Estimates for ideal, clean interfaces

Compound & Theory & Remark & Ideal work of separation (W$_{sep}$) [J/m2] \\
\hline
P6/mmm LaGa2(10-11) on P63mc ZnO(10-10) & estimated r2SCAN+rVV10 & this method failed a lab check: work of separation & 1.58 \\
PbCl$_{2}$ (001) (Pnma) with a CoSn (0001) (P6/mmm) overlayer & estimated r2SCAN+rVV10 & this method failed a lab check: work of separation & 0.8 \\
FeSe$_{2}$ (010) (Pnnm) with a KAgO (101) (I4/mmm) overlayer & estimated r2SCAN+rVV10 & - & 0.43 \\
Dy (10$\bar{1}$0) (P6$_{3}$/mmc) with a Ti$_{5}$Te$_{4}$ (110) (I4/m) overlayer & estimated r2SCAN+rVV10 & - & 1.65 \\
TiN (100) (Fm$\bar{3}$m) with a ZrSiS (001) (P4/nmm) overlayer & estimated r2SCAN+rVV10 & - & 0.91 \\
Li (110) (Im$\bar{3}$m) with an Au (110) (Fm$\bar{3}$m) overlayer & estimated r2SCAN+rVV10 & - & 2.98 \\
Ru$_{2}$Si (100) (Pnma) with a TiRu (110) (Pm$\bar{3}$m) overlayer & estimated r2SCAN+rVV10 & - & 4.94 \\
I-42m Cu2ZnGeSe4(001) on C2/c Ba2ZnO3(001) & estimated r2SCAN+rVV10 & - & 0.77 \\